- CuPCl (R-3m): ML-r2SCAN + spin-orbit coupling conduction-band spin-splitting coefficient α 0.000 eV Å
- Ba3Rh4O9 (R-3), at 300 K: ML-DFT-r2SCAN percent of heat-carrying phonon scattering due to four-phonon processes 8